Estimates for ideal, clean interfaces

estimated r²SCAN+rVV10 run on Ti2AlC(0001) on hexagonal Si3N4(10-10) (remark: this method failed a lab check: work of separation) finished: work per unit area to separate the interface into two free surfaces = 4.21 J m⁻²
estimated r²SCAN+rVV10 run on Au(001) on Ti-ended TiB2(0001) (aluminium diboride structure) (remark: this method has passed no lab check, and failed one on pairs that react) finished: reversible work per unit area to separate the interface into two free surfaces = 4.43 J m⁻²